Machine-learning estimates for materials that may not exist

[ML-r²SCAN] Ba3Sn2 (space group P4/mbm), (221) surface: ΔE_ads(CH3) at the r²SCAN level = 0.2 eV
[ML-r²SCAN] Al4SiS8 (space group F-43m, No. 216): bulk elastic modulus = 75 GPa
[ML-HSE06 + spin-orbit coupling] AlAs0.4375Sb0.5625/In0.5Al0.5As0.6875Sb0.3125 heterostructure, (110) orientation, at the in-plane lattice constant of InP (remark: this method failed a lab check): Ec(second layer) - Ec(first layer) = -0.2 eV
[ML-r2SCAN with hybrid band edges] Zn0.9La0.1O1.05 gate dielectric on 4H-SiC (remark: a learned potential made the glass; this method failed a lab check): CBO (insulator relative to the semiconductor) = -1.7 eV
[ML-r2SCAN+rVV10] Ir(110)/single-layer phosphorene: work of separation without relaxation = 5.1 J/m2
[ML-HSE06 on a learned potential's paths] Bi3GaO6 (space group Ia-3, No. 206), v_O migration, ion charge: -2, path: the easiest: migration barrier Em = 0.6 eV
[ML-r²SCAN] Zr6Al2Zn20In18Co3 (space group P42/n): predicted VBM–CBM gap = 0.0 eV
[ML-RPBE] Sr4Si2Te3SeS2(20-1) slab (space group Cc, No. 9): CO adsorption energy (RPBE) = -0.3 eV
[ML-HSE06] TiZr3O8(010) slab (space group Immm, No. 71), from the bulk band edges: VBM depth below vacuum = 8.4 eV
[ML-r2SCAN+rVV10 with HSE06 band edges] TiN(100) (Fm-3m) contact to InP(110) (F-43m) (remark: this method failed a lab check): φBn = 0.4 eV
[ML-LDA] Ta2BiPdRh4 (space group Cmme, No. 67): shear elastic modulus = 61 GPa
[ML-HSE06] Ag2GdBO4(110) slab (space group I-4, No. 82), from the bulk band edges: VBM depth below vacuum = 5.7 eV
[ML-r2SCAN+rVV10 with HSE06 band edges] InP(110) (F-43m)/RbLuSe2(10-11) (R-3m): Ev(film) - Ev(substrate) = 0.3 eV
[ML-r²SCAN] CaZnOS (space group Pnma), (100) surface: surface energy γ = 0.8 J/m2
[ML-r²SCAN] GaIn7 (space group Fm-3m, No. 225): Drude plasma frequency = 9.1 eV
[ML-r²SCAN] ScTaC2 (space group R-3m, No. 166), neutral carbon vacancy defect, C-rich: defect formation enthalpy ΔHf = 0.7 eV
[ML-r²SCAN] V2RhPd2 (space group I4/mmm): bulk elastic modulus = 194 GPa
[ML-r2SCAN with HSE06 band edges] MgSnAs2 (space group I-42d, No. 122), tin antisite on the magnesium site (remark: further charges may be stable): (0/+) defect level above the top of the valence band = 1.2 eV
[ML-r²SCAN] solid solution of thallium in tantalum at a temperature of 700 K: Gibbs free energy of grain boundary segregation = -0.5 eV
[ML-r²SCAN] Y2RuPd3Sn2 (space group P1, No. 1): Drude plasma frequency = 2.9 eV
[ML-r2SCAN+rVV10] Cs6Sn3B2As8 (space group Ibam, No. 72): valence-band hole effective mass = 1.5 m_0
[ML-r2SCAN with HSE06's shift] amorphous 39HfO2–32SiO2–29ZrO2 (mol%) (remark: a learned potential made the glass; this method failed a lab check): predicted band gap energy by the Tauc method = 5.5 eV
[ML-r²SCAN] V4WSe8 (space group P63/mmc): predicted VBM–CBM gap = 0.0 eV
[ML-r²SCAN] Hg2HfS2(1-20) slab (space group P-3, No. 147): surface energy γ = 0.2 J/m2